| formula | theory | remark | unrelaxed work of separation [J/m²] |
|---|---|---|---|
| film of Cu₃Ga on a-Al₂O₃ | ML-DFT-r2SCAN | a learned potential made the glass | 0.82 |
| film of crystalline AgTi on a-Al₂O₃, interfacial oxygen 2 nm⁻² | ML-DFT-r2SCAN | a learned potential made the glass | 2.54 |
| film of crystalline MgNb on a-HfO₂ | ML-DFT-r2SCAN | a learned potential made the glass | 2.54 |
| film of Bi₃Co on a-ZrO₂, interfacial oxygen 4.5 nm⁻² | ML-DFT-r2SCAN | a learned potential made the glass | 1.87 |